Neural-network predictions for materials that may not exist (not calculations).

SrIn2Al2 intermetallic (space group #139) / ML-r²SCAN / energy of the lowest-lying plasmon 12.0 eV
Co3Al intermetallic (space group #139) / ML-r²SCAN / L* 81.1